melt-quenched amorphous AlBaMgSiON (24.4 at.% Al, 7.4 at.% Ba, 6.1 at.% Mg, 5.7 at.% Si, 46.9 at.% O and 9.6 at.% N) by ML-r²SCAN with HSE06's shift (remark: a learned potential made the glass; this method failed a lab check) → estimated Tauc-plot optical bandgap 4.72 eV
YZn$_{12}$/CdS (000$\bar{1}$) interface by ML-r2SCAN meta-GGA → energy per unit interface area -0.05 J/m^2
HgAg$_2$SCl$_2$ (P2/m) by ML-r²SCAN and r²SCAN+rVV10 → static dielectric constant ε$_0$ 10.4
Hf$_2$Y$_4$SiGe$_2$S$_{15}$ (C2/m) by ML-r2SCAN meta-GGA → clamped-ion dielectric permittivity ε(∞) 6.27
melt-quenched amorphous silicon lanthanum hafnium aluminum oxide (La/(Si+La+Hf+Al) = 0.24, Hf/(Si+La+Hf+Al) = 0.23, Al/(Si+La+Hf+Al) = 0.2) by ML-r2SCAN meta-GGA (remark: a learned potential made the glass) → static k value 12.5
SnPd$_2$Mg$_3$ (P4/mmm) by ML-r2SCAN meta-GGA → E$_f$ -0.52 eV/atom
V$_4$P$_3$ (Cmcm), neutral vacant phosphorus site, P-rich by ML-r2SCAN meta-GGA → ΔE$_f$ 3.02 eV
melt-quenched amorphous MgSiON (31.4 at.% Mg, 13.5 at.% Si, 48.5 at.% O and 6.6 at.% N) by an ML model of a learned potential → specific mass 2.84 g/cm3
InAlAs (68.75% In)–AlAsSb (68.75% Sb) heterointerface grown on InAs(001) by ML-HSE06 + spin-orbit coupling (remark: this method failed a lab check) → valence band step from AlAs$_{0.3125}$Sb$_{0.6875}$ to In$_{0.6875}$Al$_{0.3125}$As -0.16 eV
gallium monoarsenide (GaAs) (F$\bar{4}$3m), palladium in an interstitial position by an ML model of the study of a defect (r²SCAN, against HSE06's band edges) (remark: further charges may be stable) → defect formation energy at mid-gap under the most favorable growth conditions 1.85 eV
Ta4TiFe3 (Pmmm) by ML-r2SCAN meta-GGA → shear modulus of elasticity 77 GPa
melt-quenched amorphous hafnium scandium zirconium oxide (Sc/(Hf+Sc+Zr) = 0.3, Zr/(Hf+Sc+Zr) = 0.1) by ML-r²SCAN+rVV10 (remark: a learned potential made the glass) → gravimetric density 7.62 g/cm3
melt-quenched amorphous boron silicon oxide (B$_{0.77}$Si$_{0.23}$O$_{1.615}$) by ML-r²SCAN+rVV10 (remark: a learned potential made the glass) → energy of formation -2.64 eV/atom
CaCoInSi2 (Amm2) by ML-r2SCAN meta-GGA → shear modulus of elasticity 52 GPa
ZrPtGe (F-43m) by ML-r2SCAN meta-GGA → static dielectric constant ε$_0$ 20.1
amorphous Sb33Ge10Ga8Te49 by ML-r²SCAN+rVV10 (remark: a learned potential made the glass) → gravimetric density 5.73 g/cm3
amorphous Hf86Y7Ti7 oxide by ML-r²SCAN+rVV10 (remark: a learned potential made the glass) → gravimetric density 8.88 g/cm3
MnAlV15Cr8Mo15 (Cm) by ML-r2SCAN meta-GGA → estimated band-gap energy 0.00 eV
Im-3m Li(110) on Pnma BaCu2S2(100) by ML-r²SCAN+rVV10 (remark: this method failed a lab check) → separation work 1.98 J/m^2
Hf2Au on Cd2SeTe(001) by ML-r2SCAN meta-GGA → energy per unit interface area 0.11 J/m^2
La12Mn3Zn8InRe24 (P3m1) by ML-r²SCAN, quasi-harmonic to first order → average linear CTE at 300 K (r2SCAN) 7.3 10⁻⁶/K
CeFrB$_2$SeS$_7$ (P2$_1$/m) by ML-r²SCAN+rVV10 → electron effective mass 13.4 m_e
cubic TiC (100)/hexagonal Ge$_3$N$_4$ (10$\bar{1}$0) contact by ML-r²SCAN+rVV10 with HSE06 band edges (remark: this method failed a lab check) → E$_c$ − E$_F$ at the interface 1.73 eV
K4TaNb4AsO16 (Pn-3m), K migration by the vacancy mechanism, charge: 1, path: the easiest by ML-HSE06 on a learned potential's paths → activation barrier for hopping 1.68 eV